Machine-learning estimates.

- ErMn6Sn6 [P2/c], (110) surface: ML-r²SCAN γ_surf 0.90 J/m2
- Fe0.7P0.18Ni0.12 metallic glass: ML-r²SCAN (remark: a learned potential made the glass; the modulus is about 15% above a fully relaxed glass's) Young's modulus 143 GPa
- amorphous Si58P20Zn13La9 oxide: ML-r²SCAN+rVV10 (remark: a learned potential made the glass) formation energy E_f -2.79 eV/atom
- Ra3NCl3 [No. 12]: ML-HSE predicted E_gap 2.27 eV
- monolayer α-In2Se3 (tetrahedral In down) on Fe(110): ML-r²SCAN+rVV10 rigid work of separation 3.77 J/m2
- PdSi/GaN (10-10) interface: ML-r²SCAN with HSE06 band edges (remark: this method failed a lab check) φBn 0.83 eV
- SiB3 [No. 74], aluminum replacing silicon (AlSi): an ML model of the study of a defect (r²SCAN, against HSE06's band edges) (remark: further charges may be stable) E_form (mid-gap Fermi level, growth conditions favoring the defect) 1.19 eV
- single-layer WSi2N4 supported on Au (100): ML-r²SCAN+rVV10 rigid work of separation 0.50 J/m2
- C49-TiSi2/InGaAs2 (001) interface: ML-r²SCAN energy per unit interface area 0.66 J/m2
- Fe2Pa [No. 166]: ML-r²SCAN Drude plasma frequency 3.28 eV
- Pd, magnesium dissolved at low concentration: ML-r²SCAN dissolution energy from the elemental solute -2.21 eV
- In0.5625Al0.4375As0.5P0.5/GaAsSb (Sb fraction 0.4375) interface, (001) orientation, at the in-plane lattice constant of InP: ML-HSE06 + spin-orbit coupling (remark: this method failed a lab check) valence-band edge of In0.5625Al0.4375As0.5P0.5 above that of GaAs0.5625Sb0.4375 -0.75 eV
- FeGe2As [No. 225]: ML-r²SCAN predicted E_gap 0.00 eV
- a-Si0.84Ga0.16: an ML model of a learned potential mass per unit volume 3.97 g/cm^3
- CuC4SeNH7Cl [No. 12]: ML-r²SCAN+rVV10 conduction-band effective mass 2.26 m₀
- a-Si0.58Ge0.34Hf0.08Ox: ML-r²SCAN+rVV10 (remark: a learned potential made the glass) density (d) 3.15 g/cm^3
- KNb0.5Sb0.5O3/SrSnO3 interface, (001) orientation, at the in-plane lattice constant of LaScO3: an ML model of a dielectric-dependent hybrid + spin-orbit coupling (remark: this method failed a lab check) valence-band edge of KNb0.5Sb0.5O3 above that of SrSnO3 0.34 eV
- film of tetragonal Ba4Sb2O (101) on cubic Cu3TaS4 (110), coincidence cell 2: ML-r²SCAN+rVV10 (remark: this method failed a lab check) work of separation (WoS) 1.12 J/m2
- amorphous Mo69B31 oxynitride with 44% N: ML-r²SCAN+rVV10 (remark: a learned potential made the glass) Young's modulus 112 GPa
- AgZn2AlTe4 [I-42m], (101) surface, from the bulk band edges: ML-r²SCAN+rVV10 E_vac − E_VBM 5.33 eV
- Ni34Sb12B11 [Pm-3m], (210) surface: ML-RPBE DFT-RPBE COOH adsorption energy -0.73 eV
- Zn2Si5N8 [No. 12]: ML-r²SCAN bulk modulus B 190 GPa
- film of orthorhombic Y3TaO7 (110) on orthorhombic YScO3 (001): ML-r²SCAN+rVV10 (remark: this method failed a lab check) work of separation (WoS) 2.25 J/m2
- Ag5Cu3 [No. 99]: ML-r²SCAN predicted E_gap 0.00 eV
- ZnBe3Mg20N16 [No. 59]: ML-r²SCAN+rVV10 bulk modulus B 130 GPa
- ordered SiSe0.5Te1.5 [No. 66]: ML-HSE predicted E_gap 1.37 eV
- (211) CsBr surface [No. 221]: ML-r²SCAN γ_surf 0.18 J/m2
- (010) BiAc2O2 surface [No. 63]: ML-r²SCAN γ_surf 0.81 J/m2
- Al4Se3S [P63mc], at 300 K: ML-r²SCAN+rVV10 monoisotopic lattice thermal conductivity 23.8 W/(m K)
- Rb2Sr2GeNb2O10 [R3]: ML-r²SCAN conduction-band effective mass 1.36 m₀
- Cd in the Ni matrix (T = 600 K): ML-r²SCAN free energy change per solute atom on segregation from the bulk to grain boundaries -0.73 eV
- La2O6Te [No. 15]: ML-HSE static relative permittivity 15.3